Rough figures, taken from calculations and perturbed at random

Q: What does approximate HSE06 give for W atom at an interstitial site in the +2 charge state in GaN (wurtzite, unpaired electrons: 2)?
A: The activation energy for migration (within the (0 0 1) plane) is 1.12 eV.

Q: What does approximate HSE06 give for the B_Si-O_C complex in 4H-SiC (P63mc)?
A: The binding energy, neutral complex from neutral partners is 3.89 eV.